Surrogate-model predictions for known or invented materials.

Task: estimate the ML-r²SCAN result for Ba<sub>8</sub>Cu<sub>2</sub>WN<sub>8</sub> [R-3].
Answer: predicted band gap 0.52 eV

Q: What does ML-r²SCAN give for a single niobium impurity atom in Ir [Fm-3m]?
A: The heat of solution from its element is -2.17 eV.

Task: estimate the ML model of the study of adsorption in HSE06 (starting from r2SCAN's structures) result for the (112) face of NbCu<sub>3</sub> [I4/mmm].
Answer: adsorption energy of N by HSE06 -1.30 eV

Task: estimate the ML-r²SCAN result for the (011) face of Nd<sub>2</sub>ZrVO<sub>6</sub> [P2<sub>1</sub>/c] (from the bulk band edges) (remark: 4f levels left out).
Answer: ionization energy 2.60 eV

Task: estimate the ML-r2SCAN+rVV10 result for Ti–Sb–Te glass (17 at.% Ti, 3 at.% Sb and 80 at.% Te) (remark: a learned potential made the glass).
Answer: Young's modulus 22.8 GPa

Q: What does ML-HSE06 with spin-orbit coupling where it matters, averaged at 300 K, over all directions give for AgSnHg<sub>2</sub>SI<sub>3</sub> [Cc] (carriers: holes)?
A: The mean hole mass in HSE06 is 0.72 mₑ.

Task: estimate the ML-HSE result for Sr<sub>5</sub>Ca<sub>5</sub>Mg<sub>2</sub>O<sub>12</sub> [P-1].
Answer: predicted band gap 5.22 eV

Task: estimate the ML-r²SCAN result for AsN [Cm].
Answer: hole mass 0.89 m_e

Q: What does ML-r2SCAN+U give for Mn2TiTe6 [P42/mnm] (remark: without LO-TO splitting)?
A: The highest zone-center phonon is 242 cm⁻¹.

Task: estimate the ML-HSE result for Lu2Ge4O11 [C2/c].
Answer: electronic permittivity 3.21

Q: What does ML-r²SCAN give for the (201) face of BaGa<sub>2</sub>GeO<sub>6</sub> [C2/c]?
A: The surface energy is 0.87 J/m².

Q: What does ML-HSE06 + spin-orbit coupling give for an In<sub>0.0625</sub>Al<sub>0.9375</sub>As<sub>0.5</sub>P<sub>0.5</sub>/In<sub>x</sub>Ga<sub>1−x</sub>As (x = 0.1875) heterostructure, coherently strained to (110)-oriented Ge (remark: this method failed a lab check)?
A: The hole barrier from the first layer into the second is -0.82 eV.